Estimated by a model fitted to DFT

{"formula": "cubic tantalum nitride (100) grown on orthorhombic calcium titanate (001)", "xc": "estimated r2SCAN+rVV10", "remark": "this method failed a lab check: work of separation", "W_sep [J/m2]": 1.8}
{"formula": "monoclinic Ir4Si5(001) grown on tetragonal CuBSe2(110)", "xc": "estimated r2SCAN+rVV10", "remark": "this method failed a lab check: work of separation", "W_sep [J/m2]": 1.2}
{"formula": "P6/mmm TaB2(10-11) on Cmce KO(111)", "xc": "estimated r2SCAN+rVV10", "remark": "this method failed a lab check: work of separation", "W_sep [J/m2]": 0.5}
{"formula": "Pm-3m HfRu(100) on Pm-3m YbIn(110)", "xc": "estimated r2SCAN+rVV10", "W_sep [J/m2]": 3.4}
{"formula": "Ir(111) on CaMoO4(001) (scheelite structure)", "xc": "estimated r2SCAN+rVV10", "remark": "this method failed a lab check: a work of adhesion's change between two substrates", "W_sep [J/m2]": 0.9}
{"formula": "cubic cobalt aluminide (110) grown on tetragonal Sr2Nb5O9(001)", "xc": "estimated r2SCAN+rVV10", "W_sep [J/m2]": 2}
{"formula": "Fm-3m HfN(100) on P63/mmc Tl(10-10)", "xc": "estimated r2SCAN+rVV10", "W_sep [J/m2]": 1.1}
{"formula": "nickel(111) on a rhenium diboride (11−20) substrate", "xc": "estimated r2SCAN+rVV10", "remark": "this method has passed no lab check, and failed one on pairs that react", "W_sep [J/m2]": 4.8}
{"formula": "aluminum(001) on a rhodium silicide (001) substrate", "xc": "estimated r2SCAN+rVV10", "remark": "this method has passed no lab check, and failed one on pairs that react", "W_sep [J/m2]": 2.6}
{"formula": "hexagonal Y5Ge3(10-10) grown on tetragonal tantalum arsenide (001)", "xc": "estimated r2SCAN+rVV10", "W_sep [J/m2]": 3.4}
{"formula": "P63/mmc Co(10-10) on P4/mmm PdHg(110)", "xc": "estimated r2SCAN+rVV10", "W_sep [J/m2]": 2.6}
{"formula": "P63/mmc V2GaC(0001) on P63/mmc MoTe2(0001)", "xc": "estimated r2SCAN+rVV10", "remark": "this method failed a lab check: work of separation", "W_sep [J/m2]": 1.8}
{"formula": "P63/mmc PtSb(10-10) on P4/nmm PrOI(001)", "xc": "estimated r2SCAN+rVV10", "remark": "this method failed a lab check: work of separation", "W_sep [J/m2]": 0.2}
{"formula": "Cmcm BaPd(111) on P-3m1 CaMg2N2(0001)", "xc": "estimated r2SCAN+rVV10", "remark": "this method failed a lab check: work of separation", "W_sep [J/m2]": 0.8}
{"formula": "P-31c Ti6O(0001) on P3121 AlPO4(0001)", "xc": "estimated r2SCAN+rVV10", "remark": "this method failed a lab check: work of separation", "W_sep [J/m2]": 2.4}
{"formula": "fcc copper(100) grown on A-type neodymium oxide (0001)", "xc": "estimated r2SCAN+rVV10", "remark": "this method failed a lab check: work of separation", "W_sep [J/m2]": 1}
{"formula": "hexagonal zinc(10-10) grown on hexagonal ruthenium(0001)", "xc": "estimated r2SCAN+rVV10", "W_sep [J/m2]": 4.1}
{"formula": "Cmcm TiSi2(021) on Pnma P2O5(100)", "xc": "estimated r2SCAN+rVV10", "remark": "this method failed a lab check: work of separation", "W_sep [J/m2]": 0.2}
{"formula": "C15 HfMo2(100) grown on defect chalcopyrite zinc indium selenide (001)", "xc": "estimated r2SCAN+rVV10", "remark": "this method failed a lab check: work of separation", "W_sep [J/m2]": 3.1}
{"formula": "cubic lithium sulfide (110) grown on tetragonal zinc fluoride (110)", "xc": "estimated r2SCAN+rVV10", "W_sep [J/m2]": 0.7}
{"formula": "hexagonal PtSn(10-10) grown on hexagonal gallium nitride (11-20)", "xc": "estimated r2SCAN+rVV10", "remark": "this method failed a lab check: work of separation", "W_sep [J/m2]": 1.4}
{"formula": "β′-TaRu(111) grown on trigonal Ti6O(0001)", "xc": "estimated r2SCAN+rVV10", "W_sep [J/m2]": 5.1}
{"formula": "hexagonal Nb3Se4(10-10) grown on zinc-blende zinc telluride (110)", "xc": "estimated r2SCAN+rVV10", "remark": "this method failed a lab check: work of separation", "W_sep [J/m2]": 0.7}
{"formula": "tetragonal pentamolybdenum trisilicide (100) grown on fcc platinum(100)", "xc": "estimated r2SCAN+rVV10", "W_sep [J/m2]": 5.2}
{"formula": "α-Ti2Se(110) grown on trigonal hafnium ditelluride (0001)", "xc": "estimated r2SCAN+rVV10", "W_sep [J/m2]": 1.5}
{"formula": "bcc vanadium(110) grown on tetragonal MnIr(110)", "xc": "estimated r2SCAN+rVV10", "W_sep [J/m2]": 5.5}
{"formula": "hexagonal beryllium oxide (11-20) grown on fluorite calcium fluoride (110)", "xc": "estimated r2SCAN+rVV10", "W_sep [J/m2]": 0.7}
{"formula": "P63/mmc Er(10-11) on R-3m HgIn(10-14)", "xc": "estimated r2SCAN+rVV10", "W_sep [J/m2]": 2.5}
{"formula": "P4/nmm CaHI(001) on Fm-3m ThO2(111)", "xc": "estimated r2SCAN+rVV10", "W_sep [J/m2]": 0.3}
{"formula": "cerium(001) on a layered boron nitride-type boron nitride (0001) substrate", "xc": "estimated r2SCAN+rVV10", "remark": "this method failed its lab check", "W_sep [J/m2]": 0.3}
{"formula": "cubic YNiBi(110) grown on tetragonal palladium sulfide (110)", "xc": "estimated r2SCAN+rVV10", "W_sep [J/m2]": 1.9}
{"formula": "1T'-MoTe2(001) grown on monoclinic Co2Al9(101)", "xc": "estimated r2SCAN+rVV10", "W_sep [J/m2]": 1.3}